Properties predicted by machine learning for possibly hypothetical materials (not first-principles results)

We ran ML-r²SCAN+rVV10 with HSE06 band edges on Ir(110)/monolayer PdSe₂ (remark: this method failed a lab check) and found that its n-type barrier height is 1.04 eV. We ran ML-r²SCAN+rVV10 with HSE06 band edges on monolayer MoS2 on As(0001) (remark: this method failed a lab check) and found that its n-type barrier height is 0.28 eV. We ran ML-r²SCAN+rVV10 with HSE06 band edges on monolayer Bi2Se3 on Mg(10-10) (remark: this method failed a lab check) and found that its n-type barrier height is -0.87 eV. When Ir(111)/monolayer GeSe is calculated with ML-r²SCAN+rVV10 with HSE06 band edges (remark: this method failed a lab check), the n-type barrier height is 0.94 eV. We ran ML-r²SCAN+rVV10 with HSE06 band edges on VSe₂/monolayer ZrSe₂ (remark: this method failed a lab check) and found that its n-type barrier height is 0.36 eV. We ran ML-r²SCAN+rVV10 with HSE06 band edges on monolayer WS2 on Ag(110) (remark: this method failed a lab check) and found that its n-type barrier height is 0.39 eV. We ran ML-r²SCAN+rVV10 with HSE06 band edges on Sn(100)/monolayer ZrS₂ (remark: this method failed a lab check) and found that its n-type barrier height is 0.32 eV. We ran ML-r²SCAN+rVV10 with HSE06 band edges on monolayer ZrS2 on IrO2(110) (remark: this method failed a lab check) and found that its n-type barrier height is 0.86 eV. When Mo(111)/monolayer GaS is calculated with ML-r²SCAN+rVV10 with HSE06 band edges (remark: this method failed a lab check), the n-type barrier height is 1.00 eV. When monolayer MoS2 on Ru(0001) is calculated with ML-r²SCAN+rVV10 with HSE06 band edges (remark: this method failed a lab check), the n-type barrier height is 0.74 eV. We ran ML-r²SCAN+rVV10 with HSE06 band edges on Bi(0001)/monolayer arsenene (remark: this method failed a lab check) and found that its n-type barrier height is 0.52 eV. We ran ML-r²SCAN+rVV10 with HSE06 band edges on Au(110)/monolayer Bi₂Se₃ (remark: this method failed a lab check) and found that its n-type barrier height is -0.77 eV. When ZrC(100)/monolayer MoSe₂ is calculated with ML-r²SCAN+rVV10 with HSE06 band edges (remark: this method failed a lab check), the n-type barrier height is 0.34 eV. When PtTe/monolayer WSe₂ is calculated with ML-r²SCAN+rVV10 with HSE06 band edges (remark: this method failed a lab check), the n-type barrier height is 1.25 eV. We ran ML-r²SCAN+rVV10 with HSE06 band edges on Zn(10-10)/monolayer MoSi₂N₄ (remark: this method failed a lab check) and found that its n-type barrier height is 0.55 eV. We ran ML-r²SCAN+rVV10 with HSE06 band edges on Pt₃Sn(111)/monolayer α-In₂Se₃ (octahedral In down) (remark: this method failed a lab check) and found that its n-type barrier height is -0.31 eV. When monolayer PdSe2 on RhTe2 is calculated with ML-r²SCAN+rVV10 with HSE06 band edges (remark: this method failed a lab check), the n-type barrier height is 1.22 eV. When TiN(100)/monolayer TiS₃ is calculated with ML-r²SCAN+rVV10 with HSE06 band edges (remark: this method failed a lab check), the n-type barrier height is 0.08 eV. When CoSi₂(111)/monolayer SnSe₂ is calculated with ML-r²SCAN+rVV10 with HSE06 band edges (remark: this method failed a lab check), the n-type barrier height is -0.02 eV. We ran ML-r²SCAN+rVV10 with HSE06 band edges on monolayer PbI2 on Mo(110) (remark: this method failed a lab check) and found that its n-type barrier height is 1.05 eV. When monolayer MoSe2 on AuIn2(111) is calculated with ML-r²SCAN+rVV10 with HSE06 band edges (remark: this method failed a lab check), the n-type barrier height is 0.61 eV. We ran ML-r²SCAN+rVV10 with HSE06 band edges on Zr(0001)/monolayer HfSe₂ (remark: this method failed a lab check) and found that its n-type barrier height is 0.23 eV. When CuZn(110)/monolayer BiOBr is calculated with ML-r²SCAN+rVV10 with HSE06 band edges (remark: this method failed a lab check), the n-type barrier height is -0.25 eV. When TaC(100)/monolayer PtTe₂ is calculated with ML-r²SCAN+rVV10 with HSE06 band edges (remark: this method failed a lab check), the n-type barrier height is 0.53 eV.